Compound; Method; Remark; Electron barrier [eV]
SiGe(100)–CuSe2 interface; ML-r²SCAN with HSE06 band edges; this method failed a lab check; 0.5
LaOs2 on F-terminated diamond(001); ML-r²SCAN with HSE06 band edges; this method failed a lab check; 0.4
β-Ga2O3(010)–VAu2 interface; ML-r²SCAN with HSE06 band edges; this method failed a lab check; 0.4
ErS on ZnO(0001); ML-r²SCAN with HSE06 band edges; "this method failed a lab check; 4f levels left out"; -0.3
ScGa2 on GaSb(110); ML-r²SCAN with HSE06 band edges; this method failed a lab check; 0.3
diamond(100)–Pd3P interface; ML-r²SCAN with HSE06 band edges; this method failed a lab check; 4.4
TiSb on AlGaN2(000-1); ML-r²SCAN with HSE06 band edges; this method failed a lab check; 1.1
diamond(111)–VNi3 interface; ML-r²SCAN with HSE06 band edges; this method failed a lab check; 4.2
6H-SiC(000-1)–Re2P interface; ML-r²SCAN with HSE06 band edges; this method failed a lab check; 1.3
4H-SiC(000-1)–Sm interface; ML-r²SCAN with HSE06 band edges; "this method failed a lab check; 4f levels left out"; 2.2
N-terminated diamond(100)–InBi interface; ML-r²SCAN with HSE06 band edges; this method failed a lab check; 3.4
3C-SiC(100)–ScCu interface; ML-r²SCAN with HSE06 band edges; this method failed a lab check; 0.2